Machine-learning estimates, not calculations

Calculations on Au(111) bonded to Ti-terminated Ti₅Si₃(101̄1) with ML-estimated r²SCAN+rVV10 (remark: this method has passed no lab check, and failed one on pairs that react) yield a work of separation of 3.2 J/m².
With ML-estimated r²SCAN+rVV10, we obtain for P63/mmc TaS2(0001) on P-3m1 CaMg2As2(0001) (remark: this method failed a lab check: work of separation) a work of separation of 0.83 J/m².
Calculations on TiB₂(0001) [P6/mmm] on top of LaCuO₃(112̄0) [R3̄c] with ML-estimated r²SCAN+rVV10 yield a work of separation of 7.41 J/m².
With ML-estimated r²SCAN+rVV10, we obtain for MoP(101̄1) [P6̄m2] on top of YGe(010) [Cmcm] a work of separation of 3.19 J/m².
With ML-estimated r²SCAN+rVV10, we obtain for LaZn₅(0001) [P6/mmm] on top of CaMg₂Sb₂(0001) [P3̄m1] (remark: this method failed a lab check: work of separation) a work of separation of 1.33 J/m².
Calculations on WC(101̄0) [P6̄m2] on top of CuSbS₂(001) [Pnma] with ML-estimated r²SCAN+rVV10 (remark: this method failed a lab check: work of separation) yield a work of separation of 1.19 J/m².
With ML-estimated r²SCAN+rVV10, we obtain for NiSi₂(111) [Fm3̄m] on top of Ag(100) [Fm3̄m] a work of separation of 2.02 J/m².
Calculations on Pm-3m NbIr3(100) on Pbcn FeAl3Si2(001) with ML-estimated r²SCAN+rVV10 yield a work of separation of 5.45 J/m².
With ML-estimated r²SCAN+rVV10, we obtain for Ni(111) bonded to α-cristobalite-type SiO₂(001) (remark: this method failed a lab check: a work of adhesion's change between two substrates) a work of separation of 1.92 J/m².
With ML-estimated r²SCAN+rVV10, we obtain for Cr₅B₃(001) [I4/mcm] on top of TmOI(001) [P4/nmm] (remark: this method failed a lab check: work of separation) a work of separation of 1.23 J/m².
Calculations on P42/mnm RuO2(100) on R-3c Ga2O3(10-11) with ML-estimated r²SCAN+rVV10 (remark: this method failed a lab check: work of separation) yield a work of separation of 1.76 J/m².
Calculations on Co₂Al₉(001) [P2₁/c] on top of Gd₂BiO₂(001) [I4/mmm] with ML-estimated r²SCAN+rVV10 yield a work of separation of 2.11 J/m².
With ML-estimated r²SCAN+rVV10, we obtain for PrMg(110) [Pm3̄m] on top of La₂Hf₂O₇(110) [Fd3̄m] (remark: this method failed a lab check: work of separation) a work of separation of 0.89 J/m².
With ML-estimated r²SCAN+rVV10, we obtain for Rh₂O₃(100) [Pbcn] on top of BaO₂(001) [I4/mmm] a work of separation of 1.76 J/m².
With ML-estimated r²SCAN+rVV10, we obtain for Ba(110) bonded to LiCl(001) (remark: this method failed a lab check: a work of adhesion's change between two substrates) a work of separation of 0.37 J/m².
With ML-estimated r²SCAN+rVV10, we obtain for CoSi(100) [P2₁3] on top of ZrNi₃(0001) [P6₃/mmc] a work of separation of 4.08 J/m².
Calculations on Cu₂GeTe₃(010) [Imm2] on top of Ga(100) [Cmce] with ML-estimated r²SCAN+rVV10 yield a work of separation of 0.65 J/m².
Calculations on P6/mmm TaB2(10-11) on I4/m Ti5Se4(100) with ML-estimated r²SCAN+rVV10 yield a work of separation of 0.82 J/m².
With ML-estimated r²SCAN+rVV10, we obtain for YVO₄(110) [I4₁/amd] on top of PtS(110) [P4₂/mmc] a work of separation of 0.67 J/m².
Calculations on AlB₂(101̄2) [P6/mmm] on top of Pd₄S(100) [P4̄2₁c] with ML-estimated r²SCAN+rVV10 yield a work of separation of 4.14 J/m².
With ML-estimated r²SCAN+rVV10, we obtain for SiGe(110) [F4̄3m] on top of Mg₂Sn(110) [Fm3̄m] a work of separation of 1.43 J/m².
With ML-estimated r²SCAN+rVV10, we obtain for Fm-3m TbAs(100) on R-3m Ba3P2O8(0001) (remark: this method failed a lab check: work of separation) a work of separation of 0.4 J/m².
With ML-estimated r²SCAN+rVV10, we obtain for Cmcm CaAg(010) on Pm-3m NbRh3(100) a work of separation of 2.66 J/m².
Calculations on ZrSi₂(021) [Cmcm] on top of AlGaAs₂(112) [P4̄m2] [zincblende (110)] with ML-estimated r²SCAN+rVV10 (remark: this method failed a lab check: work of separation) yield a work of separation of 1.16 J/m².